Ca6PdGe in I4/mmm | ML-r2SCAN | reflectance (450 nm): 41.1 %
AgTcO4(001) grown on MgGeAs2(001) | ML-r²SCAN+rVV10 | interface dipole: 0.62 eV
CuCr4CaSe8 in F-43m | ML-r2SCAN (remark: probably metallic, and in good metals electrons carry most of the heat) | minimum lattice thermal conductivity: 0.536 W/(m K)
Zr(SeO3)2 (zirconium selenite) in P21/c, (0 0 1) slab, from the bulk band edges | ML-HSE06 | electron affinity: 2.75 eV
Ba4LaO(ScO3)3 in Cm, point defect Cl_O | ML-r²SCAN with HSE06 band edges (remark: further charges may be stable) | transition level below conduction band (+1/0): 0.31 eV
GeAsSe(001) grown on Bi2Se3(0001) | ML-r²SCAN+rVV10 | shortest distance across: 3.55 Å
HfNb15 in Pm-3m | ML-r2SCAN | Debye temperature: 211 K
CaZn2Te3 in Cc, T/K = 300 | ML-r²SCAN+rVV10 | lattice thermal conductivity (c): 1.31 W/(m K)
Mn10Nb3In12Co5 in I4/mmm | ML-r2SCAN | sunlight absorbed by an opaque piece: 40.2 %
C6H3B3F9K3(0 1 0) surface in P-1, from the bulk band edges | ML-r²SCAN+rVV10 | electron affinity: 1.34 eV
Sc7BiO12 in P-1 | ML-r2SCAN | elastic constant (C12): 120 GPa
Hf3GeO8 in P-43m, point defect Cr_Hf | ML-r²SCAN with HSE06 band edges (remark: further charges may be stable) | transition level below conduction band (0/-1): 4.01 eV